ML-r2SCAN shifted to the HSE06 gap + spin-orbit coupling predicts that NaBiS<sub>2</sub> (R-3m, rhombohedral) has an index of refraction n for 589 nm light of 3.70.